Output of a DFT surrogate (not calculations)

Task: estimate the ML-r2SCAN+rVV10 result for Hf2US6I6 in #194.
Answer: density 5.2 g/cm³

Task: estimate the ML-r2SCAN+rVV10 result for LiH2At in Cmcm.
Answer: density 4.1 g/cm³

Task: estimate the ML-r2SCAN result for In4AsP3O16 in #38.
Answer: density 4.9 g/cm³

Q: What does ML-r2SCAN give for RaSrLa4Cu2O10 in #26?
A: The density is 7.0 g/cm³.

Q: What does ML-r2SCAN+rVV10 give for C20H24PN14O4 in #2?
A: The density is 1.5 g/cm³.

Task: estimate the ML-r2SCAN result for Y5Pd4Ge6 in #71.
Answer: density 7.3 g/cm³

Q: What does ML-r2SCAN give for Sc2Fe3Al4 in Fmmm?
A: The density is 4.3 g/cm³.

Q: What does ML-r2SCAN+U give for Pb2UF8 in I4/mmm?
A: The density is 7.2 g/cm³.

Task: estimate the ML-r2SCAN result for La2AuAl in #123.
Answer: density 7.7 g/cm³

Q: What does ML-r2SCAN give for Mg2HfIn in #194?
A: The density is 6.6 g/cm³.

Q: What does ML-r2SCAN give for Sr3Hf2Cu6Si6Rh3 in #119?
A: The density is 7.2 g/cm³.

Task: estimate the ML-r2SCAN result for In14PtSb in #38.
Answer: density 7.8 g/cm³